{"compound": "Nb3Ru", "space_group": "Pm-3n", "method": "ML-DFT (r2SCAN)", "ρ(300 K) [μΩ·cm]": 29.7}
{"compound": "Ga2Au3Ca", "space_group": "C2/m", "method": "ML-DFT (PBEsol)", "ρ(300 K) [μΩ·cm]": 37.3}